| crystal | theory | remark | estimated Tauc gap [eV] |
|---|---|---|---|
| amorphous Ge23As19S58 | ML-r²SCAN with HSE06's shift | a learned potential made the glass; this method failed a lab check | 2.05 |
| amorphous Al0.61Si0.39O1.13N0.377 | ML-r²SCAN with HSE06's shift | a learned potential made the glass; this method failed a lab check | 5.34 |
| amorphous 78.8SiO2·12.7Al2O3·8.5La2O3 | ML-r²SCAN with HSE06's shift | a learned potential made the glass; this method failed a lab check | 6.65 |
| amorphous Fe5Sb29Se7S59 | ML-r²SCAN with HSE06's shift | a learned potential made the glass; this method failed a lab check | 1.59 |
| amorphous Si0.63Mg0.37O0.652N0.652 | ML-r²SCAN with HSE06's shift | a learned potential made the glass; this method failed a lab check | 4.93 |
| amorphous Sb32S26Te29Se13 | ML-r²SCAN with HSE06's shift | a learned potential made the glass; this method failed a lab check | 0.96 |
| amorphous Si0.63Zr0.25Ca0.12O0.863N0.678 | ML-r²SCAN with HSE06's shift | a learned potential made the glass; this method failed a lab check | 3.85 |
| amorphous Si0.62Al0.38O1.25N0.373 | ML-r²SCAN with HSE06's shift | a learned potential made the glass; this method failed a lab check | 5.69 |
| amorphous Al91Zr9 oxynitride with 25% N | ML-r²SCAN with HSE06's shift | a learned potential made the glass; this method failed a lab check | 4.45 |
| amorphous 55Ta2O5·45PbO | ML-r²SCAN with HSE06's shift | a learned potential made the glass; this method failed a lab check | 4.26 |
| amorphous 81.8B2O3·18.2BaO | ML-r²SCAN with HSE06's shift | a learned potential made the glass; this method failed a lab check | 7.23 |
| amorphous 75.4Nb2O5·14TiO2·10.5SiO2 | ML-r²SCAN with HSE06's shift | a learned potential made the glass; this method failed a lab check | 4.16 |
| amorphous Hf87Cu8Y5 oxide | ML-r²SCAN with HSE06's shift | a learned potential made the glass; this method failed a lab check | 4.74 |
| amorphous 48.6HfO2·43.2ZrO2·8.1Al2O3 | ML-r²SCAN with HSE06's shift | a learned potential made the glass; this method failed a lab check | 5.28 |
| amorphous Ni61Ca18B11Y10 oxide | ML-r²SCAN with HSE06's shift | a learned potential made the glass; this method failed a lab check | 4.10 |
| amorphous Al69Hf18Fe13 oxide | ML-r²SCAN with HSE06's shift | a learned potential made the glass; this method failed a lab check | 4.51 |
| amorphous 81ZrO2·11.3Y2O3·7.7La2O3 | ML-r²SCAN with HSE06's shift | a learned potential made the glass; this method failed a lab check | 5.20 |
| amorphous 81HfO2·11.9La2O3·7.1Al2O3 | ML-r²SCAN with HSE06's shift | a learned potential made the glass; this method failed a lab check | 5.57 |
| amorphous Zr0.52Sc0.48O1.28N0.32 | ML-r²SCAN with HSE06's shift | a learned potential made the glass; this method failed a lab check | 3.70 |
| amorphous Al47Si31Li14Ba8 oxide | ML-r²SCAN with HSE06's shift | a learned potential made the glass; this method failed a lab check | 6.17 |
| amorphous Al0.5Y0.37Hf0.13O0.687N0.585 | ML-r²SCAN with HSE06's shift | a learned potential made the glass; this method failed a lab check | 3.81 |
| amorphous Si79B16Al5 oxynitride with 80% N | ML-r²SCAN with HSE06's shift | a learned potential made the glass; this method failed a lab check | 4.60 |
| amorphous 30.2B2O3·24.8Nb2O5·32.6SiO2·12.4ZnO | ML-r²SCAN with HSE06's shift | a learned potential made the glass; this method failed a lab check | 4.59 |
| amorphous Si89Al11 oxynitride with 60% N | ML-r²SCAN with HSE06's shift | a learned potential made the glass; this method failed a lab check | 5.03 |
| amorphous Bi64Ga4As32 | ML-r²SCAN with HSE06's shift | a learned potential made the glass; this method failed a lab check | 0.70 |
| amorphous 56.1GeO2·26.6Ga2O3·17.3Ta2O5 | ML-r²SCAN with HSE06's shift | a learned potential made the glass; this method failed a lab check | 4.71 |
| amorphous Si0.62Y0.28La0.1O0.494N0.878 | ML-r²SCAN with HSE06's shift | a learned potential made the glass; this method failed a lab check | 4.17 |
| amorphous 31.1In2O3·48.5ZrO2·20.5Y2O3 | ML-r²SCAN with HSE06's shift | a learned potential made the glass; this method failed a lab check | 3.94 |
| amorphous 83Ta2O5·11.3TiO2·5.7Ga2O3 | ML-r²SCAN with HSE06's shift | a learned potential made the glass; this method failed a lab check | 4.60 |
| amorphous Ta24Ge12Se30S34 | ML-r²SCAN with HSE06's shift | a learned potential made the glass; this method failed a lab check | 1.85 |
| amorphous Ba0.56Al0.44O0.933N0.191 | ML-r²SCAN with HSE06's shift | a learned potential made the glass; this method failed a lab check | 3.44 |
| amorphous Nb9Sb28Se63 | ML-r²SCAN with HSE06's shift | a learned potential made the glass; this method failed a lab check | 1.29 |